Surrogate-model predictions

{"compound": "Fe(110) on TiO2(100) (rutile structure)", "method": "ML-r²SCAN+rVV10", "remark": "this method failed a lab check: a work of adhesion's change between two substrates", "interfacial cleavage energy [J/m²]": 1.59}
{"compound": "Ni(100) on top of Ti₅Te₄(100)", "method": "ML-r²SCAN+rVV10", "work of separation (WoS) [J/m²]": 1.71}
{"compound": "Gd₂BiO₂(001) on top of Pd(111)", "method": "ML-r²SCAN+rVV10", "work of separation (WoS) [J/m²]": 3.8}
{"compound": "VP(10-10) on top of TiC(100)", "method": "ML-r²SCAN+rVV10", "work of separation (WoS) [J/m²]": 2.59}
{"compound": "Cmcm Pd3Te2(110) on I4/mmm TiH2(101)", "method": "ML-r²SCAN+rVV10", "work of separation (WoS) [J/m²]": 1.69}
{"compound": "Ru₄Si₃(010) on top of Cs₂PtC₂(10-10)", "method": "ML-r²SCAN+rVV10", "remark": "this method failed a lab check: work of separation", "work of separation (WoS) [J/m²]": 0.78}
{"compound": "Ti₅Se₄(110) on top of Y₂Ge₂O₇(001)", "method": "ML-r²SCAN+rVV10", "remark": "this method failed a lab check: work of separation", "work of separation (WoS) [J/m²]": 1.05}
{"compound": "Zr₉S₂(001) on top of Pt₂Ge(10-10)", "method": "ML-r²SCAN+rVV10", "work of separation (WoS) [J/m²]": 4.84}
{"compound": "NdSb(100) on top of CoSi(100)", "method": "ML-r²SCAN+rVV10", "work of separation (WoS) [J/m²]": 2.37}
{"compound": "ZrNi₃(10-11) on top of AlTaO₄(010)", "method": "ML-r²SCAN+rVV10", "remark": "this method failed a lab check: work of separation", "work of separation (WoS) [J/m²]": 2.32}
{"compound": "CuGaSe₂(110) on top of TlBr(110)", "method": "ML-r²SCAN+rVV10", "work of separation (WoS) [J/m²]": 0.45}
{"compound": "Zr(10-11) on top of TiC(100)", "method": "ML-r²SCAN+rVV10", "work of separation (WoS) [J/m²]": 3.74}
{"compound": "hexagonal Co(10-11) on top of TiB₂(10-11)", "method": "ML-r²SCAN+rVV10", "work of separation (WoS) [J/m²]": 4.22}
{"compound": "P-6m2 WN(0001) on P3121 AlPO4(0001)", "method": "ML-r²SCAN+rVV10", "remark": "this method failed a lab check: work of separation", "work of separation (WoS) [J/m²]": 2.23}
{"compound": "Ag(001) on Ti-ended Ti2AlC(0001) (211 MAX structure)", "method": "ML-r²SCAN+rVV10", "remark": "this method has passed no lab check, and failed one on pairs that react", "interfacial cleavage energy [J/m²]": 3.36}
{"compound": "TiSi₂(010) (Fddd) on top of ScGe(010)", "method": "ML-r²SCAN+rVV10", "work of separation (WoS) [J/m²]": 2.29}